Compound	Functional	Remark	Threshold voltage shift [V]
amorphous SiO2/HfO2 with an oxide layer of 75% Na and 25% B	ML-r²SCAN	a learned potential made the glass; this method failed a lab check; the HfO2 is largely crystalline	-1.37
a-SiO2/a-HfO2 interface with Mo–Sm oxide interlayer (cation ratio 75:25)	ML-r²SCAN	a learned potential made the glass; this method failed a lab check; the HfO2 is largely crystalline	-0.30
a-SiO2/a-HfO2 interface with Eu–W oxide interlayer (cation ratio 75:25)	ML-r²SCAN	a learned potential made the glass; this method failed a lab check; the HfO2 is largely crystalline	-0.33
a-SiO2/a-HfO2 interface with Be–Sr oxide interlayer (cation ratio 75:25)	ML-r²SCAN	a learned potential made the glass; this method failed a lab check; the HfO2 is largely crystalline	-0.31
amorphous SiO2/HfO2 with an oxide layer of 50% Be and 50% Ge	ML-r²SCAN	a learned potential made the glass; this method failed a lab check; the HfO2 is largely crystalline	0.09
a-SiO2/a-HfO2 interface with Gd–Y oxide interlayer (cation ratio 75:25)	ML-r²SCAN	a learned potential made the glass; this method failed a lab check; the HfO2 is largely crystalline	-0.44
a-SiO2/a-HfO2 interface with Al–Ta oxide interlayer (cation ratio 50:50)	ML-r²SCAN	a learned potential made the glass; this method failed a lab check; the HfO2 is largely crystalline	0.06
a-SiO2/a-HfO2 interface with Pb–Mo oxide interlayer (cation ratio 75:25)	ML-r²SCAN	a learned potential made the glass; this method failed a lab check; the HfO2 is largely crystalline	-0.75
a-SiO2/a-HfO2 interface with Lu–Pm oxide interlayer (cation ratio 50:50)	ML-r²SCAN	a learned potential made the glass; this method failed a lab check; the HfO2 is largely crystalline	-0.40
amorphous SiO2/HfO2 with an oxide layer of 75% Th and 25% Gd	ML-r²SCAN	a learned potential made the glass; this method failed a lab check; the HfO2 is largely crystalline	-0.40
amorphous SiO2/HfO2 with an oxide layer of 50% Ga and 50% Pa	ML-r²SCAN	a learned potential made the glass; this method failed a lab check; the HfO2 is largely crystalline	-0.03
a-SiO2/a-HfO2 interface with Be–Pm oxide interlayer (cation ratio 50:50)	ML-r²SCAN	a learned potential made the glass; this method failed a lab check; the HfO2 is largely crystalline	-0.29